A fitted model's guesses for possibly hypothetical materials.

Task: estimate the ML-r2SCAN result for CaHfO8V2 (C2/m).
Answer: distance to the next valence band 0.166 eV

Q: What does ML-r2SCAN give for BaCa4O10Zn3 (P2_1/c)?
A: The distance to the next valence band is 0.001 eV.

Task: estimate the ML-r2SCAN+rVV10 result for C6H2Te2ClF (P21/c).
Answer: distance to the next valence band 0.004 eV

Task: estimate the ML-r2SCAN result for Dy2Ge6O2Se7 (P-3m1).
Answer: distance to the next valence band 0.129 eV

Q: What does ML-r2SCAN+rVV10 give for AuInS2 (Pccm)?
A: The distance to the next valence band is 0.582 eV.

Q: What does ML-r2SCAN+rVV10 give for Ba8Cl15PSb2Sr4 (C2/m)?
A: The distance to the next valence band is 0.073 eV.

Task: estimate the ML-r2SCAN+rVV10 result for O6Sc2Tl2Zr (R-3m).
Answer: distance to the next valence band 0.763 eV

Task: estimate the ML-r2SCAN+rVV10 result for BrNRa2 (R-3m).
Answer: distance to the next valence band 0.282 eV

Q: What does ML-r2SCAN give for Bi10Fe8O27 (Cm)?
A: The distance to the next valence band is 0.072 eV.

Q: What does ML-r2SCAN give for melilite-type Ge2MgO7Sr2?
A: The distance to the next valence band is 0.003 eV.

Q: What does ML-r2SCAN give for Cu2C5OH4SBr (Pc)?
A: The distance to the next valence band is 0.005 eV.

Q: What does ML-r2SCAN give for Ca2Ge2Se5 (P2_1/c)?
A: The distance to the next valence band is 0.004 eV.

Q: What does ML-r2SCAN give for BrInO8Zr2 (C2/m)?
A: The distance to the next valence band is 0.445 eV.

Task: estimate the ML-r2SCAN+rVV10 result for BiFS (P6_3mc).
Answer: distance to the next valence band 0.988 eV

Q: What does ML-r2SCAN+rVV10 give for C7H15RbO5 (P2_1)?
A: The distance to the next valence band is 0.000 eV.

Q: What does ML-r2SCAN give for Li2O13W4 (P2_1)?
A: The distance to the next valence band is 0.003 eV.